Machine-learning estimates, not calculations

According to ML-predicted HSE06, Mn at an interstitial site directly beside a single Zn atom replacing Si in zircon, ZrSiO4 has a binding energy of the pair in charge state +3 of 2.6 eV.
At the ML-predicted r2SCAN level, the As interstitial with charge +1 in Sc2O3 (space group Ia-3) (bixbyite) shows a diffusion barrier of 1.15 eV.
According to ML-predicted HSE06, a complex of a single H interstitial and the S_O substitutional defect at nearest-neighbour separation in rock-salt MgO (remark: shallow levels aren't counted) has a charge transition level (+1/-1) below the conduction band minimum of 1.53 eV.
According to ML-HSE06, the nearest-neighbour configuration of Te occupying one O site and B on the Ga sublattice in InGaZnO4 (space group P2/m) (an ordered alloy) (remark: shallow levels aren't counted) has a ε(+2/0) above the valence band maximum of 1.34 eV.